Estimates for ideal, clean interfaces

We ran ML-estimated r2SCAN+rVV10 on LaCrO3(100) on top of HfGeTe4(010) and found that its work of separation is 0.44 J/m². We ran ML-estimated r2SCAN+rVV10 on Cu(111) on top of BaZnOS(110) (remark: this method failed a lab check: work of separation) and found that its work of separation is 1.35 J/m². We ran ML-estimated r2SCAN+rVV10 on Zr5Al3C(10-10) on top of rhombohedral BaTiO3(11-20) (remark: this method failed a lab check: work of separation) and found that its work of separation is 1.89 J/m². We ran ML-estimated r2SCAN+rVV10 on Fm-3m Co(110) on P-6m2 MoP(10-10) and found that its work of separation is 3.81 J/m². When I4/mmm La2BiO2(101) on Fm-3m Ni(100) is calculated with ML-estimated r2SCAN+rVV10, the work of separation is 2.2 J/m². When the interface between In(101) and Ti-terminated Ti2AlN(0001) (211 MAX structure) is calculated with ML-estimated r2SCAN+rVV10 (remark: this method has passed no lab check, and failed one on pairs that react), the work of separation is 3.06 J/m². When BaNbO3(100) on top of FePt(100) is calculated with ML-estimated r2SCAN+rVV10, the work of separation is 2.79 J/m². When WO3(001) on top of K3OI(100) is calculated with ML-estimated r2SCAN+rVV10, the work of separation is 2.15 J/m². When Cmcm SrSn(001) on Pbcn CaNb2O6(100) is calculated with ML-estimated r2SCAN+rVV10 (remark: this method failed a lab check: work of separation), the work of separation is 1.33 J/m². We ran ML-estimated r2SCAN+rVV10 on Ba2PbO4(110) on top of AgAlTe2(101) and found that its work of separation is 1.59 J/m². When Ir(110) on top of TlInSe2(100) is calculated with ML-estimated r2SCAN+rVV10 (remark: this method failed a lab check: work of separation), the work of separation is 1.84 J/m². We ran ML-estimated r2SCAN+rVV10 on SrPd2(111) on top of Ti3Al(0001) and found that its work of separation is 2.56 J/m².